Machine-learning estimates, not calculations

[ML-predicted r2SCAN+rVV10] La(001) on BaF2(111) (fluorite structure) (remark: this method failed a lab check: a work of adhesion's change between two substrates): work of separation = 0.76 J/m^2
[ML-predicted r2SCAN+rVV10] SrNbO3(100) (Pnma)/NiFe2O4(100) (Imma) [spinel (110)] interface (remark: this method failed a lab check: work of separation): work of separation = 3.14 J/m^2
[ML-predicted r2SCAN+rVV10] Pt2Ge(10-10) (P-62m)/Sr(0001) (P63/mmc) interface: work of separation = 2.62 J/m^2
[ML-predicted r2SCAN+rVV10] P63/mmc Cr2AlC(0001) on Fd-3m LaNi2(111): work of separation = 3.04 J/m^2
[ML-predicted r2SCAN+rVV10] Pnma Sr3SiO(100) on Fm-3m LiI(110): work of separation = 0.56 J/m^2
[ML-predicted r2SCAN+rVV10] Zr(10-11) (P63/mmc)/Ba2OTe(001) (P4/nmm) interface (remark: this method failed a lab check: work of separation): work of separation = 0.95 J/m^2
[ML-predicted r2SCAN+rVV10] MoGe2(001) (Pnma)/PrMg2(111) (Fd-3m) interface: work of separation = 2.74 J/m^2
[ML-predicted r2SCAN+rVV10] Au(110) (Fm-3m)/SrP(10-10) (P-62m) interface (remark: this method failed a lab check: work of separation): work of separation = 2.1 J/m^2
[ML-predicted r2SCAN+rVV10] Au(110) (Fm-3m)/VB(001) (Cmcm) interface: work of separation = 3.75 J/m^2
[ML-predicted r2SCAN+rVV10] Ti2AlC(0001) (P63/mmc)/Th2N2Te(103) (I4/mmm) interface (remark: this method failed a lab check: work of separation): work of separation = 2.37 J/m^2
[ML-predicted r2SCAN+rVV10] film of La(111) on Ta-ended tungsten carbide-type TaN(10−12) (remark: this method has passed no lab check, and failed one on pairs that react): work of separation = 2.69 J/m^2
[ML-predicted r2SCAN+rVV10] MgB2(10-11) (P6/mmm)/Ga(100) (Cmce) interface: work of separation = 1.83 J/m^2
[ML-predicted r2SCAN+rVV10] Nb21S8(100) (I4/m)/Cs2Se3(110) (Cmc21) interface (remark: this method failed a lab check: work of separation): work of separation = 1.59 J/m^2
[ML-predicted r2SCAN+rVV10] Lu(10-11) (P63/mmc)/K3Sb(0001) (P63/mmc) interface (remark: this method failed a lab check: work of separation): work of separation = 0.66 J/m^2
[ML-predicted r2SCAN+rVV10] TaN(10-10) (P-6m2)/TmIn3(110) (Pm-3m) interface: work of separation = 1.83 J/m^2
[ML-predicted r2SCAN+rVV10] Im-3m Fe(100) on P63/mmc Re(0001): work of separation = 4.62 J/m^2